Values estimated by a neural network for materials that may not exist

Calculations on TiPt8 in contact with AlN(10-10) with ML-r2SCAN with HSE06 band edges (remark: this method failed a lab check) yield an electron barrier of 3.1 eV.
With ML-r2SCAN with HSE06 band edges, we obtain for TiN on GaN(0001) (remark: this method failed a lab check) an electron barrier of 1.2 eV.
Calculations on RhGe in contact with Si(110), with Sn segregation with ML-r2SCAN with HSE06 band edges (remark: this method failed a lab check) yield an electron barrier of 0.6 eV.
With ML-r2SCAN with HSE06 band edges, we obtain for α-FeSi2 in contact with β-Ga2O3(-201) (remark: this method failed a lab check) an electron barrier of -0.2 eV.
Calculations on Hf3Ge2 on AlN(0001) with ML-r2SCAN with HSE06 band edges (remark: this method failed a lab check) yield an electron barrier of 2.1 eV.
With ML-r2SCAN with HSE06 band edges, we obtain for RuSb in contact with Si(001), with Sr segregation (remark: this method failed a lab check) an electron barrier of 0.4 eV.
With ML-r2SCAN with HSE06 band edges, we obtain for RuAl in contact with Si(001), with Pt segregation (remark: this method failed a lab check) an electron barrier of 0.7 eV.
With ML-r2SCAN with HSE06 band edges, we obtain for AuIn2 in contact with GaN(000-1) (remark: this method failed a lab check) an electron barrier of 1.8 eV.